Output of a DFT surrogate for possibly hypothetical materials

ML-GGA-PBEsol gives the (100) surface of titanium aluminum hydride Ti3AlH3 in Pm-3n a work function of 4.1 eV.